{"formula": "amorphous Si52Sr25Al23 oxide", "xc": "ML-r2SCAN+rVV10", "remark": "a learned potential made the glass", "volumetric mass density [g/cm3]": 3.04}
{"formula": "amorphous Sb18Se75Te7", "xc": "ML-r2SCAN+rVV10", "remark": "a learned potential made the glass", "volumetric mass density [g/cm3]": 4.85}